None of the values below was calculated or measured; each is a machine-learned estimate of what the named method would yield. Some random noise has been added.

For an interstitial Mo atom and interstitial Ag in adjacent positions in the quartz-type GeO2 lattice, the ML-predicted HSE06 neutral binding energy (referenced to the two isolated neutral defects, positive if pairing is favoured) is 0.05 eV.
The table lists the ML-predicted r2SCAN separation energy per unit area (after relaxation, impurity kept on the side that minimizes the energy) for the Cr(110)/rock salt-type ZrN(110) interface with Cl impurities at 1.4e15 cm⁻² (remark: not checked against measurements) as about 2.08 J/m2.
Note that the ML-predicted r2SCAN relaxed separation energy per unit area for AgMg(110) on orthorhombic perovskite-type LaScO3(100) with 0.58 ML of Cl trapped beneath the film (remark: not checked against measurements) is 0.72 J/m2.
We report the ML-predicted r2SCAN interfacial segregation energy (energy at the preferred interface site, taking the semiconductor interior as zero) for the Co_i defect at an interface site in the HfSn/SiGe(110) stack (remark: an idealized interface) as -2.74 eV.
For one vanadium atom in place of a host Ce atom paired with the Bi_O substitutional defect at nearest-neighbour distance in fluorite CeO2, ML-predicted HSE06 gives the defect binding energy (pair and separate parts all uncharged, positive means bound) as 5.0 eV.
In the case of the Fe(110)/rutile-type ZnF2(110) interface with 9.7e14 B atoms per square centimetre (remark: not checked against measurements), the relaxed work of adhesion from ML-predicted r2SCAN is 0.05 J/m².
The ML-predicted r2SCAN result for the bulk-to-interface segregation energy of an interface between Hf5Si3 (Mn5Si3 type) and Ge(001) containing interstitial Co (remark: an idealized interface) is -1.8 eV.
With the ML-predicted r2SCAN+rVV10 functional, the work of separation (relaxed, with the impurity staying on whichever surface gives the lower energy) for a film of Pt(001) on fluorite-type SrF2(111) with H at 1/3 monolayer coverage at the interface (remark: this method failed a lab check: a work of adhesion's change between two substrates) works out to 0.6 J/m².
Method: ML-predicted HSE06; property: neutral-pair binding energy; structure: a pair of adjacent defects in diamond comprising one Zn atom in an interstitial position and Cu on the C sublattice; value: about 5.53 eV.
